# Values estimated by a neural network for materials that may not exist (not simulated directly)

When SrTiO₃(100) with an Al(111) overlayer is calculated with ML-r2SCAN+rVV10 (remark: this method failed a lab check), the ideal work of separation (W_sep) is 1.46 J m-2.

When In(110) with an AlInN₂(100) [wurtzite (11-20)] overlayer, coincidence cell 3 is calculated with ML-r2SCAN+rVV10 (remark: this method failed a lab check), the ideal work of separation (W_sep) is 1.51 J m-2.

When monoclinic ZrO₂(110) with an AlN(101̄0) overlayer is calculated with ML-r2SCAN+rVV10 (remark: this method failed a lab check), the ideal work of separation (W_sep) is 2.15 J m-2.

When C2/m CuAl(001) on I-42d CuAlSe2(103) is calculated with ML-r2SCAN+rVV10 (remark: this method failed a lab check), the ideal work of separation (W_sep) is 1.44 J m-2.

We ran ML-r2SCAN+rVV10 on NbFeSb(110) with a CoSi₂(111) overlayer (remark: this method failed a lab check) and found that its ideal work of separation (W_sep) is 3.05 J m-2.

We ran ML-r2SCAN+rVV10 on trigonal La₂O₃(0001) with a GeSb₂Te₄(0001) overlayer (remark: this method failed a lab check) and found that its ideal work of separation (W_sep) is 0.34 J m-2.

We ran ML-r2SCAN+rVV10 on tetragonal HfTe₂(101) with a LaS(100) overlayer, coincidence cell 3 (remark: this method failed a lab check) and found that its ideal work of separation (W_sep) is 1.05 J m-2.

We ran ML-r2SCAN+rVV10 on SrAl₄O₇(110) with a Ge(111) overlayer (remark: this method failed a lab check) and found that its ideal work of separation (W_sep) is 1.40 J m-2.

We ran ML-r2SCAN+rVV10 on TiSi₂(111) [Fddd] with a Fe(110) overlayer (remark: this method failed a lab check) and found that its ideal work of separation (W_sep) is 3.72 J m-2.

When Pmmn Ag3Sn(001) on Pm-3m BaZrO3(100) is calculated with ML-r2SCAN+rVV10 (remark: this method failed a lab check), the ideal work of separation (W_sep) is 0.86 J m-2.

When P63/mmc Mg(0001) on R3m MoS2(0001) is calculated with ML-r2SCAN+rVV10 (remark: this method failed a lab check), the ideal work of separation (W_sep) is 0.57 J m-2.

We ran ML-r2SCAN+rVV10 on Lu₂Si₂O₇(110) with a LaCuO₃(101̄4) overlayer (remark: this method failed a lab check) and found that its ideal work of separation (W_sep) is 1.43 J m-2.

We ran ML-r2SCAN+rVV10 on HfH₂(101) with a HfN(100) overlayer (remark: this method failed a lab check) and found that its ideal work of separation (W_sep) is 2.48 J m-2.

We ran ML-r2SCAN+rVV10 on Fm-3m Co2FeAl(100) on Fm-3m Au(111), fit 2 (remark: this method failed a lab check) and found that its ideal work of separation (W_sep) is 3.36 J m-2.

We ran ML-r2SCAN+rVV10 on Ibam V6Si5(010) on Pnma NiGe(101) (remark: this method failed a lab check) and found that its ideal work of separation (W_sep) is 3.48 J m-2.

When GaAs(110) with a FeAl₆(111) overlayer is calculated with ML-r2SCAN+rVV10 (remark: this method failed a lab check), the ideal work of separation (W_sep) is 1.30 J m-2.

We ran ML-r2SCAN+rVV10 on P63/mmc Ti2GaN(0001) on Im-3m Mo(110) (remark: this method failed a lab check) and found that its ideal work of separation (W_sep) is 5.41 J m-2.

We ran ML-r2SCAN+rVV10 on P63/mmc Cr2AlC(0001) on P21/m V2O5(001) (remark: this method failed a lab check) and found that its ideal work of separation (W_sep) is 3.08 J m-2.

When Bi₂TeO₆(010) with a SrTl(110) overlayer is calculated with ML-r2SCAN+rVV10 (remark: this method failed a lab check), the ideal work of separation (W_sep) is 2.44 J m-2.

When Pm-3m HoMg(100) on P63/mmc Ru(0001), fit 2 is calculated with ML-r2SCAN+rVV10 (remark: this method failed a lab check), the ideal work of separation (W_sep) is 3.64 J m-2.

When Fm-3m SrO(100) on P3121 Se(10-10) is calculated with ML-r2SCAN+rVV10 (remark: this method failed a lab check), the ideal work of separation (W_sep) is 0.48 J m-2.

We ran ML-r2SCAN+rVV10 on Rb₂S(110) with a La₂Hf₂O₇(110) overlayer (remark: this method failed a lab check) and found that its ideal work of separation (W_sep) is 0.63 J m-2.

When Cu(100) with a MgTe(112̄0) overlayer, coincidence cell 2 is calculated with ML-r2SCAN+rVV10 (remark: this method failed a lab check), the ideal work of separation (W_sep) is 1.28 J m-2.

We ran ML-r2SCAN+rVV10 on Ba₃As₂O₈(011̄2) with a CdZnTe₂(100) [zincblende (110)] overlayer, coincidence cell 2 (remark: this method failed a lab check) and found that its ideal work of separation (W_sep) is 0.49 J m-2.

We ran ML-r2SCAN+rVV10 on P4/mmm TiAlN2(001) [rock salt (100)] on P-4m2 Si3Ge(112) [diamond structure (110)], fit 2 (remark: this method failed a lab check) and found that its ideal work of separation (W_sep) is 1.99 J m-2.

When Fm-3m Ar(111) on Pm-3m SrTiO3(100) is calculated with ML-r2SCAN+rVV10 (remark: this method failed a lab check), the ideal work of separation (W_sep) is 0.20 J m-2.

When SrSiO₃(111̄) with a V₂O₅(001) overlayer is calculated with ML-r2SCAN+rVV10 (remark: this method failed a lab check), the ideal work of separation (W_sep) is 0.40 J m-2.

When CuGaTe₂(110) with an IrO₂(100) overlayer is calculated with ML-r2SCAN+rVV10 (remark: this method failed a lab check), the ideal work of separation (W_sep) is 1.45 J m-2.

We ran ML-r2SCAN+rVV10 on CdZnTe₂(112) [zincblende (110)] with a Ti₅Se₄(110) overlayer (remark: this method failed a lab check) and found that its ideal work of separation (W_sep) is 0.42 J m-2.

We ran ML-r2SCAN+rVV10 on hexagonal C(0001) with a Pd₃B(110) overlayer (remark: this method failed a lab check) and found that its ideal work of separation (W_sep) is 0.64 J m-2.

When Ta₂N(112̄1̄) with a Rb₂TeCl₆(100) overlayer is calculated with ML-r2SCAN+rVV10 (remark: this method failed a lab check), the ideal work of separation (W_sep) is 1.17 J m-2.

We ran ML-r2SCAN+rVV10 on La₂SiO₅(100) with a CuBr(110) overlayer (remark: this method failed a lab check) and found that its ideal work of separation (W_sep) is 0.70 J m-2.